# Properties predicted by machine learning for known or invented materials

Task: estimate the ML-r2SCAN shifted to the HSE06 gap result for CdTaNbO6 (P21212).
Answer: absorption coefficient at 589 nm from direct transitions 0 per μm

Q: What does ML-r2SCAN+rVV10 shifted to the HSE06 gap give for C8H8Cl2N2 (P21/c)?
A: The absorption coefficient at 589 nm from direct transitions is 0 per μm.

Q: What does ML-r2SCAN+rVV10 shifted to the HSE06 gap give for Si12H12FeO6 (P21/c)?
A: The absorption coefficient at 589 nm from direct transitions is 0 per μm.

Task: estimate the ML-r2SCAN+rVV10 shifted to the HSE06 gap result for Rb3NaAg2As2 (Pm).
Answer: absorption coefficient at 589 nm from direct transitions 5 per μm

Task: estimate the ML-r2SCAN+rVV10 shifted to the HSE06 gap result for Rb2CaNp2S7 (I4/mmm).
Answer: absorption coefficient at 589 nm from direct transitions 18 per μm

Q: What does ML-r2SCAN+rVV10 shifted to the HSE06 gap give for ZnHg2Ge3Te3S15 (P2)?
A: The absorption coefficient at 589 nm from direct transitions is 0 per μm.

Q: What does ML-r2SCAN shifted to the HSE06 gap with spin–orbit coupling give for α-NaFeO2-type KBiSe2?
A: The absorption coefficient at 589 nm from direct transitions is 16 per μm.

Task: estimate the ML-r2SCAN shifted to the HSE06 gap result for Ba3Tc2O7 (I4/mmm).
Answer: absorption coefficient at 589 nm from direct transitions 0 per μm

Task: estimate the ML-r2SCAN shifted to the HSE06 gap result for Li4PbS4 (Pnma).
Answer: absorption coefficient at 589 nm from direct transitions 0 per μm

Q: What does ML-r2SCAN shifted to the HSE06 gap give for GaAsF4 (C2/m)?
A: The absorption coefficient at 589 nm from direct transitions is 0 per μm.

Q: What does ML-r2SCAN+rVV10 shifted to the HSE06 gap give for RbCsCd2Cl8 (I-4)?
A: The absorption coefficient at 589 nm from direct transitions is 0 per μm.

Q: What does ML-r2SCAN+U shifted to the HSE06 gap give for In4NiHf3O12 (P-1)?
A: The absorption coefficient at 589 nm from direct transitions is 0 per μm.